Rough figures, taken from calculations and perturbed at random.

Approximate r2SCAN meta-GGA | iron substituted for aluminum or gallium at the interface between AlN and the GaN(0001) substrate (sheet concentration of 2.85×10¹⁴ atoms/cm²) | E_rel (Al site, AlN interior, main interface site = 0) | 0.03 eV
The approximate r2SCAN meta-GGA result for the E_rel (Si site, Si0.25Ge0.75 interior, main interface site = 0) of nitrogen replacing germanium or silicon at the interface between the Ge layer and the Si0.25Ge0.75(001) substrate (sheet concentration of 1.59×10¹⁴ atoms/cm²) (remark: another sort of site lies lower; the alloy is an ordered stand-in) is 0.13 eV.
The approximate HSE06 hybrid DFT data give the energy of an interstitial in bulk Si relative to the main interface site for Na as an interstitial at the interface of Ge on Si(111) (1.95×10¹⁴ per cm²) as about 0.28 eV.
Within approximate r2SCAN meta-GGA, the energy of the impurity replacing Ga in the third atomic layer of GaN with respect to the main interface site for tin substituted for aluminum or gallium at the interface between Al0.25Ga0.75N and the GaN(0001) substrate (sheet concentration of 2.85×10¹⁴ atoms/cm²) comes to 0.0 eV.
Approximate HSE06 hybrid DFT predicts the substitutional impurity energy on the silicon site in the second atomic plane of Si0.5Ge0.5, referenced to the principal interface site for substitutional Ga on Ge or Si sites at the Si0.5Ge0.5/Si(110) interface (sheet concentration of 1.19×10¹⁴ atoms/cm²) (remark: the alloy is an ordered stand-in) to be -0.02 eV.
As for iron substituted for aluminum or gallium at the interface between Al0.25Ga0.75N and the GaN(0001) substrate (sheet concentration of 2.85×10¹⁴ atoms/cm²), the E_rel (Ga site, GaN interior, main interface site = 0) with approximate r2SCAN meta-GGA comes out at 0.0 eV.
Property: energy of the interstitial configuration in the interior of the In0.5Ga0.5P layer, measured from the primary interface site; system: H as an interstitial at the interface of In0.5Al0.5P on In0.5Ga0.5P(001) (1.55×10¹⁴ per cm²); approximate HSE06 hybrid DFT value: about -0.07 eV.
For zinc substituted for aluminum or gallium at the interface between Al0.25Ga0.75N and the GaN(0001) substrate (sheet concentration of 2.85×10¹⁴ atoms/cm²), the energy with respect to the main interfacial site when replacing gallium in the first atomic layer of GaN expected from approximate r2SCAN meta-GGA is 0.03 eV.
The approximate r2SCAN meta-GGA number for the relative energy ΔE (substituting for As in GaAs atomic layer 7, main interface site = 0) of Te substituting for As at the AlAs/GaAs(001) heterointerface (sheet concentration of 1.56×10¹⁴ atoms/cm²) is 0.0 eV.
